ML-r2SCAN gives Mg2Cd3Se5 (space group I-4m2) a me* of 0.163 m0.
ML-r2SCAN gives La7Ga3N2 (space group Cmmm) an intrinsic resistivity at 300 K of 123 μΩ·cm.
ML-r2SCAN predicts that copper in rhodium at 500 K has a grain boundary segregation free energy of -0.23 eV.
ML-r²SCAN with HSE06 band edges gives F-terminated diamond(110) covered by ScCu2Ga (remark: this method failed a lab check) an n-SBH of 0.73 eV.
an ML model of the study of a defect (r²SCAN, against HSE06's band edges) gives a Co_{i} center in RuSi (space group P213) (remark: further charges may be stable) a ΔHf of the defect at EF = E_VBM + Eg/2 in its most favorable growth limit of 3.50 eV.
ML-r²SCAN+rVV10 gives amorphous Si20.4Te16.1O44.4N19 (remark: a learned potential made the glass) an energy of formation from the elements of -1.71 eV/atom.
ML-r2SCAN predicts that a film of Pb3Cr on amorphous ZrO2 (remark: a learned potential made the glass) has an ideal work of separation with unrelaxed surfaces of 0.41 J/m².
ML-r2SCAN gives CaSr2MnPHF4 (space group R3m) an estimated band-gap energy of 1.58 eV.
ML-r²SCAN+D4 predicts that Sc8Co3Sb9Se5 (space group Pmma) has an estimated band-gap energy of 0.00 eV.
ML-r²SCAN+rVV10 predicts that amorphous Si20.7Hf17.6O32.1N29.6 (remark: a learned potential made the glass) has an energy of formation from the elements of -2.31 eV/atom.
ML-r²SCAN+rVV10 gives the Ca-terminated CaZrO3(010)/RuAl(110) interface (remark: this method failed a lab check) a work of separation of 1.22 J/m².
ML-r²SCAN with HSE06 band edges predicts that InGaAs2(110) covered by IrSn2 (remark: this method failed a lab check) has an n-SBH of 0.04 eV.
ML-HSEsol gives BiCu8Mg4Si4Se15 (space group Cm) an E_form of -0.58 eV/atom.
ML-r2SCAN predicts that the (10-10) surface of Ti6AgSn (space group P-6m2) has an E_vac − EF of 4.07 eV.
ML-r2SCAN predicts that amorphous Si23.3B7.6Ge5.2Lu4O29.9N29.9 (remark: a learned potential made the glass) has a low-frequency dielectric constant of 7.41.
an ML model of the study of adsorption in HSE06 (starting from r²SCAN's structures) predicts that the (10-11) surface of MnNi2GeN (space group P-3m1) has a H adsorption energy (HSE06) of -0.39 eV.
ML-r2SCAN predicts that Sr3W2S9 (space group R-3c) (remark: without LO-TO splitting) has a highest Γ-point phonon frequency of 458 cm-1.
ML-HSE06 predicts that Eu4OBr6 (space group P63mc) has a high-frequency relative permittivity of 3.66.
ML-r²SCAN+U gives CaMnLuO4 (space group P2/m) an E_form of -3.08 eV/atom.
ML-HSE06 gives MgV5O10 (space group P1) a high-frequency relative permittivity of 5.85.
ML-r²SCAN with hybrid band edges predicts that amorphous BeSiO3 on InGaAs2 (remark: a learned potential made the glass; this method failed a lab check) has a ΔEc (BeSiO3 relative to InGaAs2) of 4.54 eV.
ML-r2SCAN gives amorphous Al55Si45 oxynitride with 27% N (remark: a learned potential made the glass) a form. energy of -2.45 eV/atom.
ML-r²SCAN+rVV10 predicts that Mg2Zn3CdHg4Se10 (space group P2/c) has a bulk elastic modulus of 55 GPa.
ML-r²SCAN+rVV10 with HSE06 band edges predicts that CuInS2(110)/HgCdTe2(112) [zincblende (110)], fit 2 has an Ev(CuInS2) - Ev(HgCdTe2) of -0.21 eV.
ML-PBEsol predicts that BaSc3InON (space group P4/nmm) has an estimated band-gap energy of 0.00 eV.
ML-r²SCAN+rVV10 with HSE06 band edges predicts that cubic GeTe(111)/BaSiF6(11-20) has an Ev(GeTe) - Ev(BaSiF6) of 5.92 eV.
ML-r²SCAN+rVV10 predicts that the (10-1) facet of CuNbTe2 (space group P21/m) has a surface energy of 0.37 J/m².
ML-r2SCAN gives the (001) facet of MnBi2UO7 (space group P-1) an ionisation energy of 4.38 eV.
ML-r²SCAN with HSE06's shift predicts that amorphous Sn16As5Ga8S71 (remark: a learned potential made the glass; this method failed a lab check) has an estimated Tauc-plot optical bandgap of 1.53 eV.
ML-r²SCAN+rVV10 gives amorphous Te47Hf42Nb11 oxide (remark: a learned potential made the glass) an energy of formation from the elements of -2.39 eV/atom.
ML-r2SCAN predicts that Ti10Nb3Al5Mo2 (space group R3m) has an E_form of -0.28 eV/atom.
ML-r2SCAN predicts that InP(100) covered by ZrGa2 has an energy per unit interface area of 0.37 J/m².